# Output of a DFT surrogate for real and hypothetical materials (not simulated directly)

When ordered ZnTe0.8S0.2 (P3m1) is calculated with ML-DFT-r2SCAN (remark: without LO-TO splitting), the top zone-centre optical mode is 298 cm⁻¹.

We ran ML-PBEsol+U on Ni2ZnV2MnP2O15 (P2) (remark: without LO-TO splitting) and found that its top zone-centre optical mode is 1049 cm⁻¹.

We ran ML-DFT-r2SCAN on GaLiGe2O6 (P-31m) (remark: without LO-TO splitting) and found that its top zone-centre optical mode is 811 cm⁻¹.

We ran ML-r2SCAN+rVV10 on Cd2HgTe2Se (Cmc2_1) (remark: without LO-TO splitting) and found that its top zone-centre optical mode is 181 cm⁻¹.

We ran ML-r2SCAN+U on TiFeLaMgO6 (Pc) (remark: without LO-TO splitting) and found that its top zone-centre optical mode is 738 cm⁻¹.

We ran ML-DFT-r2SCAN on Y3Si6Ag2Au4 (C2/m) (remark: without LO-TO splitting) and found that its top zone-centre optical mode is 430 cm⁻¹.

When SrCaAg2P2 (P21/c) is calculated with ML-DFT-r2SCAN (remark: without LO-TO splitting), the top zone-centre optical mode is 277 cm⁻¹.

We ran ML-DFT-r2SCAN on BiNb3SbP3O16 (Pc) (remark: without LO-TO splitting) and found that its top zone-centre optical mode is 1150 cm⁻¹.

When CsRbTl2Te4 (I422) is calculated with ML-r2SCAN+rVV10 (remark: without LO-TO splitting), the top zone-centre optical mode is 157 cm⁻¹.

When Nb2Sb4Te2SeO24 (Fd-3) is calculated with ML-r2SCAN+rVV10 (remark: without LO-TO splitting), the top zone-centre optical mode is 937 cm⁻¹.

We ran ML-r2SCAN+U on Ga4V2O9 (C2/c) (remark: without LO-TO splitting) and found that its top zone-centre optical mode is 770 cm⁻¹.

When BiMnF6 (bismuth manganese fluoride) (P-1) is calculated with ML-r2SCAN+U (remark: without LO-TO splitting), the top zone-centre optical mode is 570 cm⁻¹.